# Values estimated by a neural network for real and hypothetical materials (not simulated directly)

Within ML-r2SCAN+rVV10, melt-quenched amorphous 70.2La2O3–24.6ZrO2–5.3Ga2O3 (mol%) (remark: a learned potential made the glass) is found to have a cation coordination number (mean) of 6.33.
Within ML-r2SCAN, NbIn5Al [No. 10] is found to have a product of resistivity and mean free path of 19.3 ×10⁻¹⁶ Ω m².